Estimated by a model fitted to DFT

Within ML-predicted r²SCAN+rVV10, a mercuric fluoride (110)/calcium zirconate (100) junction is found to have a W_sep of 2.3 J/m2.

a ZrPtGe(100)/Cu2CdSiS4(010) junction was studied in ML-predicted r²SCAN+rVV10 (remark: this method failed a lab check: work of separation), where its W_sep equals 1.8 J/m2.

a titanium diboride (10-11)/indium antimonide (110) junction was studied in ML-predicted r²SCAN+rVV10 (remark: this method failed a lab check: work of separation), where its W_sep equals 1.3 J/m2.

Within ML-predicted r²SCAN+rVV10, a germanium monosulfide (100)/cubic carbon(111) junction is found to have a W_sep of 2.7 J/m2.

Within ML-predicted r²SCAN+rVV10, Pt(001) on Li3PO4(110) (lithiophosphate structure) (remark: this method failed a lab check: a work of adhesion's change between two substrates) is found to have a W_sep of 0.7 J/m2.

Within ML-predicted r²SCAN+rVV10, a Cu3AsS4(010)/vanadium pentoxide (001) junction is found to have a W_sep of 0.6 J/m2.

a trinickel diselenide (10-11)/niobium monoxide (110) junction was studied in ML-predicted r²SCAN+rVV10, where its W_sep equals 1.4 J/m2.

Within ML-predicted r²SCAN+rVV10, an YCuO2(11-22)/SnF3(100) junction is found to have a W_sep of 1.1 J/m2.